Surrogate-model predictions

| crystal | functional | ideal work of separation (W_sep) [J m⁻²] |
|---|---|---|
| RbLuSe₂(0001) with an InP(111)A overlayer | ML-estimated r2SCAN+rVV10 | 0.31 |